Values estimated by a neural network for materials that may not exist (not simulated directly):

formula & space group & functional & shear elastic modulus [GPa] \\
\hline
Sn2Zr3Sr2Ge2Se12 & P-1 & ML-r²SCAN+rVV10 & 20 \\
NaUAsO6 & R3m & ML-r2SCAN & 40 \\
cesium cobalt sulfide Cs2CoS2 & Ibam & ML-r²SCAN+rVV10 & 9 \\
intermetallic Zr6RhPt & R-3 & ML-r2SCAN & 38 \\